Estimates from a network trained on simulations.

When Sc3NbBi2Se2 (space group #147) is calculated with ML-r2SCAN, the electrical resistivity at 300 K is 90 μΩ-cm.
We ran an ML model of the study of a defect (r²SCAN, against HSE06's band edges, with one trapped carrier's self-interaction removed) on Mg on In's site in GaIn3Se6 (space group P1) (remark: further charges may be stable) and found that its E_f(defect) at EF = (EV + EC)/2 for the most favorable chemical potentials is 0.6 eV.
When Sc3CoSe3Si2 (space group #189) is calculated with ML-r2SCAN, the modulus of rigidity is 58 GPa.
We ran ML-r²SCAN+rVV10 with HSE06 band edges on Fm-3m SrCl2(110) grown on R-3 SbI3(0001) and found that its band offset VBM(SrCl2) − VBM(SbI3) is -1.1 eV.
When Ni8Mo3PdN6 (space group #166) is calculated with ML-r²SCAN+rVV10, the B0 is 262 GPa.
When the Mo3Re–ZrO2 interface, with 4.5 O/nm² at the interface is calculated with ML-r2SCAN (remark: a learned potential made the glass; this method failed a lab check), the effective work function (EWF) is 4.3 eV.
We ran ML-r2SCAN on a (100) slab of Ni2ZrSb (space group #225) and found that its workfunction is 4.3 eV.
When Hf3O2S4 (space group C2/m) is calculated with ML-r2SCAN, the heat of formation is -2.4 eV per atom.
When RbBaTaNbO5P (space group #99) is calculated with ML-r²SCAN+rVV10, the modulus of rigidity is 65 GPa.
When Nb4Si3 (space group I-43d) is calculated with ML-r2SCAN, the heat of formation is -0.6 eV per atom.
When ordered YSe0.8S0.2 (space group #139) is calculated with ML-r²SCAN+rVV10, the estimated band gap is 0.0 eV.
We ran ML-r²SCAN+rVV10 with HSE06 band edges on C2/c Nb2O5(100) grown on C2/m HgCdO2(100) and found that its band offset VBM(Nb2O5) − VBM(HgCdO2) is -1.0 eV.
We ran ML-r2SCAN on Ag15B16AtO32 (space group #1) (remark: without LO-TO splitting) and found that its ω_max(Γ) is 1467 cm-1.
We ran ML-r2SCAN on Pu2Pa3Cd6IO24 (space group Cm) and found that its conduction-band effective mass is 20 m₀.
When AlAs0.125Sb0.875/In0.4375Al0.5625As0.5625Sb0.4375 on InAs0.9375Sb0.0625(001) is calculated with ML-HSE06+SOC (remark: this method failed a lab check), the band offset VBM(AlAs0.125Sb0.875) − VBM(In0.4375Al0.5625As0.5625Sb0.4375) is 0.0 eV.
When Hf5Re2C7 (space group #65) is calculated with ML-r2SCAN, the modulus of rigidity is 194 GPa.
When R-3m CdCl2(0001) on Pnma SrCaSi(100) is calculated with ML-r²SCAN+rVV10 with HSE06 band edges, the band offset VBM(CdCl2) − VBM(SrCaSi) is -4.6 eV.
We ran ML-r²SCAN+D4 on MnCrF8 (space group I4/m) and found that its estimated band gap is 0.6 eV.
When Mg2FeWO6 (space group #1) is calculated with ML-r²SCAN+U and HSE06, the clamped-ion dielectric permittivity ε(∞) is 4.3.
We ran ML-r2SCAN on the (100) surface of Ir5Si4 (space group P21/m) and found that its E_surf is 1.9 J/m2.
When In0.6875Al0.3125As0.1875P0.8125/In0.25Al0.625Ga0.125As on GaAs(001) is calculated with ML-HSE06+SOC (remark: this method failed a lab check), the band offset VBM(In0.6875Al0.3125As0.1875P0.8125) − VBM(In0.25Al0.625Ga0.125As) is -0.2 eV.
When LiTaN2 (space group R-3m) is calculated with ML-r2SCAN, the mean linear CTE at 300 K is 18 ×10⁻⁶ K⁻¹.
When the P6/mmm SrPd5(10-10)/I4/mmm PbF4(001) interface is calculated with ML-r²SCAN+rVV10 (remark: this method failed a lab check), the work of separation W_sep is 3.2 J/m2.
We ran ML-r²SCAN+rVV10 on a (110) slab of LiBTe2 (space group #122) and found that its VBM depth below vacuum is 5.2 eV.
We ran an ML model of a dielectric-dependent hybrid+SOC on the CaHfO3/K0.5Ag0.5TaO3 heterojunction grown on La0.5Y0.5Al0.25Lu0.75O3(001) (remark: this method failed a lab check) and found that its band offset VBM(CaHfO3) − VBM(K0.5Ag0.5TaO3) is -0.6 eV.
We ran ML-HSE06 on the (010) surface of Ho6IrI10 (space group P-1) (from the bulk band edges) (remark: 4f levels left out) and found that its VBM depth below vacuum is 4.3 eV.
We ran ML-r2SCAN on Pd5Zn2In (space group #200) and found that its estimated band gap is 0.0 eV.
When TiAlAuC (space group R-3m) is calculated with ML-r2SCAN, the estimated band gap is 0.0 eV.
We ran ML-HSE06 on N2Re3O (space group Cc) and found that its estimated band gap is 0.0 eV.
When monolayer WSSe (Se side down) on TiTe2 is calculated with ML-r²SCAN+rVV10 with HSE06 band edges (remark: this method failed a lab check), the barrier height ΦBn is 1.6 eV.
When Sc2NiP2 (space group #115) is calculated with ML-r2SCAN, the heat of formation is -1.4 eV per atom.
We ran ML-r2SCAN on a (30-31) slab of HoMgIn (space group #189) and found that its workfunction is 3.8 eV.